Ni(001) on PbF2(111) (fluorite structure) by ML-r²SCAN+rVV10 (remark: this method failed a lab check) -> reversible work per unit area to separate the interface into two free surfaces 0.97 J/m2
film of β-W(111) on Al₂TiO₅(011) by ML-r²SCAN+rVV10 with HSE06 band edges (remark: this method failed a lab check) -> Schottky barrier to the conduction band 0.65 eV
Sr2MgTi3O9 [P63mc] by ML-r²SCAN+rVV10 -> estimated VBM–CBM gap 2.84 eV
amorphous Mg58Si27Hf15 oxide by ML-r²SCAN+rVV10 (remark: a learned potential made the glass) -> density ρ 4.17 g cm⁻³
Zn₃O₅ [P2/c] by ML-r²SCAN+U and PBEsol+U -> low-frequency dielectric constant 11.4
TiH₁₅C₁₀BrN₄O₅ [P1] by ML-HSE -> estimated VBM–CBM gap 3.35 eV
K2NaPtF6 [I4/mmm] by ML-r²SCAN -> m_h 12.8 m_e
film of Ti₅Si₄(001) on K₂S(111), coincidence cell 2 by ML-r²SCAN+rVV10 with HSE06 band edges (remark: this method failed a lab check) -> Schottky barrier to the conduction band 0.32 eV
amorphous Sn₀.₆₅Zn₀.₁₈Ge₀.₁₇O₁.₈₂ by ML-r²SCAN+rVV10 (remark: a learned potential made the glass) -> elastic modulus 113 GPa
Al0.875Ga0.125As0.8125P0.1875/AlP on GaAs(001) by ML-HSE06 + SOC (remark: this method failed a lab check) -> valence band discontinuity ΔE_v (positive if higher in the first layer) 0.35 eV
P-3m1 MgCl2(0001) on I-42d CuGaSe2(110) by ML-r²SCAN+rVV10 with HSE06 band edges -> valence band discontinuity ΔE_v (positive if higher in the film) -3.36 eV
Hg0.75Mg0.25Se0.625Te0.375/Hg0.375Zn0.625Se0.4375Te0.5625 on CdS0.5625Te0.4375(001) by ML-HSE06 + SOC (remark: this method failed a lab check) -> conduction band discontinuity ΔE_c (positive if higher in the second layer) 0.54 eV
CrB/AlN(0001) interface by ML-r²SCAN -> specific interfacial energy 3.55 J/m2
PbSnO3 [Pbam], Sb on Sn's site by an ML model of the study of a defect (r²SCAN, against HSE06's band edges) (remark: further charges may be stable) -> E_form (mid-gap Fermi level, growth conditions favoring the defect) -0.32 eV
amorphous SiO₂/HfO₂ stack with an oxide layer whose cations are 50% beryllium and 50% sodium by ML-r²SCAN (remark: a learned potential made the glass; this method failed a lab check; the HfO2 is largely crystalline) -> threshold voltage shift -0.869 V
Sc₂Zr₂O₇ [C2/m] by ML-r²SCAN -> formation enthalpy -3.66 eV/atom